Estimated by a model fitted to DFT

With ML-r2SCAN+rVV10, we obtain for hexagonal Pt2B(0001)/trigonal HfS2(0001) (remark: this method failed a lab check: work of separation) an interface separation energy of 1.18 J/m^2.